Estimates from a network trained on simulations for materials that may not exist

Sulfur incorporated on the fluorine sublattice in α-PbO2-type MgF$_{2}$ was studied in ML-HSE06 (remark: further charges may be stable), where its ε(+/0) − E$_{v}$ equals 3.66 eV. Within ML-r²SCAN with HSE06 band edges, a vacancy on the fluorine sublattice in BaMgAsF [#129] (remark: further charges may be stable) is found to have an ε(+/0) − E$_{v}$ of 1.83 eV. Within ML-HSE06, a vacancy on the phosphorus sublattice in Zn$_{2}$Sn$_{2}$Sb$_{3}$P [#5] (remark: further charges may be stable) is found to have an ε(+/0) − E$_{v}$ of 0.13 eV. Oxygen incorporated on the nitrogen sublattice in hexagonal Mg$_{3}$BN$_{3}$ was studied in ML-r²SCAN with HSE06 band edges (remark: further charges may be stable), where its ε(+/0) − E$_{v}$ equals 2.43 eV. Within ML-r²SCAN with HSE06 band edges, a copper interstitial defect in Ag$_{2}$MgZrO$_{4}$ [#82] (remark: further charges may be stable) is found to have an ε(+/0) − E$_{v}$ of 2.35 eV. Within ML-HSE06, cobalt incorporated on the indium sublattice in Cu$_{2}$InAlTe$_{4}$ [#121] (remark: further charges may be stable) is found to have an ε(+/0) − E$_{v}$ of 0.01 eV. Within ML-HSE06, O vacancy in SrMg5O6 [C2/m] (remark: further charges may be stable) is found to have an ε(+/0) − E$_{v}$ of 3.88 eV. Interstitial oxygen in Sr$_{3}$Nb$_{2}$O$_{8}$ [#166] was studied in ML-r²SCAN with HSE06 band edges (remark: further charges may be stable), where its ε(+/0) − E$_{v}$ equals 0.96 eV. Thulium incorporated on the strontium sublattice in Sr$_{2}$SiO$_{4}$ [#14] was studied in ML-r²SCAN with HSE06 band edges (remark: further charges may be stable; 4f levels left out), where its ε(+/0) − E$_{v}$ equals 5.71 eV. Within ML-HSE06, zinc on the silver site in wurtz-kesterite Ag$_{2}$ZnSiS$_{4}$ (remark: further charges may be stable) is found to have an ε(+/0) − E$_{v}$ of 2.84 eV. Within ML-r²SCAN with HSE06 band edges, interstitial O in C7H5Cl3O [P21/c] (remark: further charges may be stable) is found to have an ε(+/0) − E$_{v}$ of 0.39 eV. A vacancy on the oxygen sublattice in Hf$_{3}$GeO$_{8}$ [#2] was studied in ML-HSE06 (remark: further charges may be stable), where its ε(+/0) − E$_{v}$ equals 3.03 eV. Within ML-r²SCAN with HSE06 band edges, vanadium incorporated on the zinc sublattice in AgZn$_{2}$GaS$_{4}$ [#121] (remark: further charges may be stable) is found to have an ε(+/0) − E$_{v}$ of 1.67 eV. Within ML-HSE06, interstitial O in Ca2GaAlO5 [Cmc21] (remark: further charges may be stable) is found to have an ε(+/0) − E$_{v}$ of 0.94 eV. A vacancy on the oxygen sublattice in MgAl$_{2}$O$_{4}$ [#62] was studied in ML-r²SCAN with HSE06 band edges (remark: further charges may be stable), where its ε(+/0) − E$_{v}$ equals 4.39 eV. Within ML-DD-RSH-CAM, a vacancy on the tellurium sublattice in Ba$_{2}$SiTe$_{2}$Se$_{2}$ [#11] (remark: further charges may be stable) is found to have an ε(+/0) − E$_{v}$ of 0.87 eV. Silicon incorporated on the gallium sublattice in AlGaCoSe$_{2}$S$_{2}$ [#4] was studied in ML-r²SCAN with HSE06 band edges (remark: further charges may be stable), where its ε(+/0) − E$_{v}$ equals 2.22 eV. Within ML-r²SCAN with HSE06 band edges, chlorine incorporated on the oxygen sublattice in CaZrO$_{3}$ [#62] (remark: further charges may be stable) is found to have an ε(+/0) − E$_{v}$ of 5.49 eV. Within ML-r²SCAN with HSE06 band edges, Co on Sc's site in Sc2Se3 [Fddd] (remark: further charges may be stable) is found to have an ε(+/0) − E$_{v}$ of 0.13 eV. Molybdenum incorporated on the vanadium sublattice in Ba$_{2}$VN$_{3}$ [#64] was studied in ML-r²SCAN with HSE06 band edges (remark: further charges may be stable), where its ε(+/0) − E$_{v}$ equals 2.29 eV. Magnesium on the potassium site in K$_{4}$MgMo$_{3}$O$_{12}$ [#2] was studied in ML-r²SCAN with HSE06 band edges (remark: further charges may be stable), where its ε(+/0) − E$_{v}$ equals 4.40 eV. Interstitial lanthanum in La$_{2}$N$_{3}$ClOF$_{2}$ [#129] was studied in ML-HSE06 (remark: further charges may be stable), where its ε(+/0) − E$_{v}$ equals 3.81 eV. Within ML-HSE06, copper incorporated on the arsenic sublattice in Zn$_{3}$(AsO$_{4}$)$_{2}$ [#14] (remark: further charges may be stable) is found to have an ε(+/0) − E$_{v}$ of 0.71 eV. Fluorine incorporated on the selenium sublattice in ZrSe$_{2}$ [#164] was studied in ML-DD-RSH-CAM (remark: further charges may be stable), where its ε(+/0) − E$_{v}$ equals 1.01 eV. A vacancy on the oxygen sublattice in Be$_{2}$SiO$_{4}$ [#58] was studied in ML-HSE06 (remark: further charges may be stable), where its ε(+/0) − E$_{v}$ equals 3.73 eV. Silicon incorporated on the nitrogen sublattice in β-Ca$_{3}$Al$_{2}$N$_{4}$ was studied in ML-HSE06 (remark: further charges may be stable), where its ε(+/0) − E$_{v}$ equals 1.21 eV. Carbon incorporated on the oxygen sublattice in BaO [#194] was studied in ML-r²SCAN with HSE06 band edges (remark: further charges may be stable), where its ε(+/0) − E$_{v}$ equals 2.02 eV. Zirconium incorporated on the yttrium sublattice in Y$_{2}$O$_{3}$ [#164] was studied in ML-HSE06 (remark: further charges may be stable), where its ε(+/0) − E$_{v}$ equals 5.03 eV. N on Al's site in Al2(ThN2)3 [P1] was studied in ML-HSE06 (remark: further charges may be stable), where its ε(+/0) − E$_{v}$ equals 1.33 eV. Within ML-r²SCAN+rVV10 with HSE06 band edges, sulfur on the hafnium site in HfGeS$_{3}$ [#62] (remark: further charges may be stable) is found to have an ε(+/0) − E$_{v}$ of 0.32 eV. Within ML-HSE06, Bi on Pb's site in PbO [P4/nmm] (remark: further charges may be stable) is found to have an ε(+/0) − E$_{v}$ of 1.90 eV. Antimony incorporated on the germanium sublattice in SnGeS$_{2}$ [#31] was studied in ML-r²SCAN+rVV10 with HSE06 band edges (remark: further charges may be stable), where its ε(+/0) − E$_{v}$ equals 1.12 eV.